Surrogate-model predictions

MgCu2-type NdPt2(110)/monoclinic Pt3Si(10-1)
functional: ML-predicted r²SCAN+rVV10
interfacial work of separation: 3.75 J m-2

trigonal AlPO4(0001)/rhombohedral ZnPdF6(0001)
functional: ML-predicted r²SCAN+rVV10
interfacial work of separation: 1.76 J m-2

orthorhombic Ni2Si(100)/WC-type ZrTe(11-20)
functional: ML-predicted r²SCAN+rVV10
interfacial work of separation: 2.66 J m-2

orthorhombic TiSi(110)/monoclinic TaON(100)
functional: ML-predicted r²SCAN+rVV10
remark: this method failed a lab check: work of separation
interfacial work of separation: 1.62 J m-2

Pbam Ru5Si3(010) on I4/mmm In(110)
functional: ML-predicted r²SCAN+rVV10
interfacial work of separation: 2.49 J m-2

tetragonal Ta2Ni(101)/cubic Ge(100)
functional: ML-predicted r²SCAN+rVV10
remark: this method failed a lab check: work of separation
interfacial work of separation: 3.49 J m-2

monoclinic Ir4Si5(001)/cubic LuMg(110)
functional: ML-predicted r²SCAN+rVV10
interfacial work of separation: 3.34 J m-2

monoclinic Cu6Sn5(100)/hexagonal Pt2Ge(10-10)
functional: ML-predicted r²SCAN+rVV10
interfacial work of separation: 2.54 J m-2

cubic CoGa(111)/cubic ScSb(100)
functional: ML-predicted r²SCAN+rVV10
interfacial work of separation: 2.36 J m-2

tetragonal Cr5B3(001)/cubic LaAlO3(100)
functional: ML-predicted r²SCAN+rVV10
remark: this method failed a lab check: work of separation
interfacial work of separation: 2.73 J m-2

monoclinic TaSe3(001)/orthorhombic Si2N2O(110)
functional: ML-predicted r²SCAN+rVV10
remark: this method failed a lab check: work of separation
interfacial work of separation: 0.5 J m-2

cubic CsPbF3(110)/α-CaF2(110)
functional: ML-predicted r²SCAN+rVV10
interfacial work of separation: 0.66 J m-2

Co2Si-type Ni2Ge(001)/cubic CoSi2(111)
functional: ML-predicted r²SCAN+rVV10
interfacial work of separation: 3.69 J m-2

tetragonal KAgO(110)/rhombohedral Sr2NBr(0001)
functional: ML-predicted r²SCAN+rVV10
interfacial work of separation: 0.28 J m-2

cubic ThN(100)/tetragonal MnPd(001)
functional: ML-predicted r²SCAN+rVV10
interfacial work of separation: 2.52 J m-2

Pm-3m KMgH3(110) on P63/mmc CuScO2(11-20)
functional: ML-predicted r²SCAN+rVV10
interfacial work of separation: 1.16 J m-2